Estimates for ideal, clean interfaces

Sc(0001)/FeB-structured ZrSi(210) / ML-predicted r2SCAN+rVV10 (remark: this method has passed no lab check, and failed one on pairs that react) / work of separation: 3.21 J/m²
CuPd(110)/ilmenite-structured MgTiO3(10−14) / ML-predicted r2SCAN+rVV10 (remark: this method failed a lab check: a work of adhesion's change between two substrates) / work of separation: 1.1 J/m²
ScGe(001)/InNbO4(010) / ML-predicted r2SCAN+rVV10 (remark: this method failed a lab check: work of separation) / work of separation: 2.25 J/m²
tetragonal MoO2(101)/Sr2Ru3O10(100) / ML-predicted r2SCAN+rVV10 / work of separation: 1.69 J/m²
I4/mcm Co2B(101) on Cmcm CaAg(010) / ML-predicted r2SCAN+rVV10 / work of separation: 2.37 J/m²
R-3c LaAlO3(10-14) on Imma Ca3GeO(121) / ML-predicted r2SCAN+rVV10 / work of separation: 1.09 J/m²
Nb(110)/CaBr2(110) / ML-predicted r2SCAN+rVV10 (remark: this method failed a lab check: work of separation) / work of separation: 0.56 J/m²
Sr2Nb5O9(001)/Sr3SnO(100) / ML-predicted r2SCAN+rVV10 / work of separation: 1.29 J/m²
LaZn(110)/SrGa4(112) / ML-predicted r2SCAN+rVV10 / work of separation: 1.74 J/m²
YMg(110)/KMgF3(100) / ML-predicted r2SCAN+rVV10 (remark: this method failed a lab check: work of separation) / work of separation: 0.61 J/m²
Tb(0001)/Sc3InN(111) / ML-predicted r2SCAN+rVV10 / work of separation: 2.58 J/m²
Zr5Si3(10-10)/SrNbO3(010) / ML-predicted r2SCAN+rVV10 / work of separation: 3 J/m²
Sr(111)/Zr-terminated 211 MAX-structured Zr2SnC(0001) / ML-predicted r2SCAN+rVV10 (remark: this method has passed no lab check, and failed one on pairs that react) / work of separation: 1.64 J/m²
Fm-3m Fe3Al(100) on P63/mmc Ho(10-10) / ML-predicted r2SCAN+rVV10 / work of separation: 3.36 J/m²
Gd2BiO2(001)/LiPb(11-20) / ML-predicted r2SCAN+rVV10 / work of separation: 1.32 J/m²
Co(0001) on LiTaO3(10−10) (lithium niobate structure) / ML-predicted r2SCAN+rVV10 (remark: this method failed a lab check: a work of adhesion's change between two substrates) / work of separation: 1.38 J/m²
Ag(110)/GeSb2Te4(0001) / ML-predicted r2SCAN+rVV10 (remark: this method failed a lab check: work of separation) / work of separation: 0.88 J/m²
I-42m Cu2HgSiTe4(001) on F-43m SiC(100) / ML-predicted r2SCAN+rVV10 / work of separation: 2.41 J/m²
Ni(111)/TiSi-terminated Mn5Si3-structured Ti5Si3(10−11) / ML-predicted r2SCAN+rVV10 (remark: this method has passed no lab check, and failed one on pairs that react) / work of separation: 4.01 J/m²
P4/mmm Ba2Nb5O9(001) on P4/nmm BaZrN2(001) / ML-predicted r2SCAN+rVV10 (remark: this method failed a lab check: work of separation) / work of separation: 2.76 J/m²
ScNbO4(110)/SiC(110) (F-43m) / ML-predicted r2SCAN+rVV10 / work of separation: 2.18 J/m²
Y2Ti2O7(100)/Cs2SnCl6(100) / ML-predicted r2SCAN+rVV10 / work of separation: 0.58 J/m²
Fm-3m Li3Sb(100) on Pnma Sr3SiO(010) / ML-predicted r2SCAN+rVV10 / work of separation: 1.31 J/m²
Im-3m Ir3Ge7(110) on Im-3m W(110) / ML-predicted r2SCAN+rVV10 / work of separation: 3.89 J/m²